Surrogate-model predictions.

Nb2V2N5 (#88) by ML-r2SCAN → resistivity ρ at 300 K 119 μΩ·cm
GaFe2Ge2P (#160) by ML-PBEsol → resistivity ρ at 300 K 66 μΩ·cm